# Predictions of a model fitted to DFT for known or invented materials (not calculations)

| formula | symmetry | theory | remark | result |
|---|---|---|---|---|
| monoclinic La₁₂HgTe₆Pd₂N₆ | P2₁/m | ML-HSE06 hybrid DFT | - | estimated energy band gap 0.00 eV |
| amorphous TiO₂–SiO₂–Ta₂O₅ (51.1 mol% TiO₂, 40.2 mol% SiO₂, 8.7 mol% Ta₂O₅) | - | ML-r2SCAN meta-GGA | a learned potential made the glass | estimated electronic gap counting tail states 3.15 eV |